Estimates, from a fitted model

ML-estimated band gap energy [eV]:
AlAs0.57Sb0.43 | 1.68
Ba2Yb0.8Sm0.2BiO6 | 3.19
BaNd1.6La0.4ZnS5 | 2.59
Ba2TaN3 | 2.27
Cs2Sn0.4Pb0.6GeBr6 | 1.96
Na2Cu0.8Rb0.2SbS3 | 1.76
Sr2Ni0.18Mg0.82TeO6 | 4.06
Rb3HS | 3.50
trigonal AlBaRbF6 (#163) | 10.32
MgCo3Sb2P2O12 | 3.10
TmPbO2Br | 3.51
Ir2ZnS4 | 1.41
La0.04Ce0.96SF | 2.06
HgLa2Ba19Se3S20 | 2.96
SrCuSe0.9Te0.1F | 2.71
AgZnIn0.98Al0.02Te3 | 1.31